Estimates, from a fitted model

The ML-estimated longitudinal sound velocity of RhTeCl₃ lies near 3.0 km/s.
P4/nmm K₀.₆Na₀.₄CuSe exhibits an ML-estimated Debye temperature of 240 kelvins.
Moreover, In₁.₆₆Cu₀.₃₄Se₂.₉ has an ML-estimated band gap energy of 1.10 eV.
Subject: SbZn2BiO6 ML-estimated band gap energy
Hi, the value is 2.39 electronvolts.
CaAl₂Se₀.₀₈S₃.₉₂ (ML-estimated E_g: 4.5 electronvolts)
Subject: Ca0.4Ba1.6CdTeO6 ML-estimated band gap
Hi, the value is 3.93 eV.
CrAu₃ (space group Pm-3m) features an ML-estimated formation enthalpy of -0.05 eV/atom.
Parameter used for CsYGeS4 — ML-estimated bandgap: 3.26 eV
What's the ML-estimated fundamental band gap of BaSr₃Pb₄O₁₂? It's 1.77 electron-volts.
> what's the room-temperature ML-estimated static dielectric constant of KYbNiF₆?
6.2
Re: ML-estimated melting point of Rb₃GdI₆
It's 1045 K.
A: PrMnS₃ has an ML-estimated compression modulus of 70 GPa.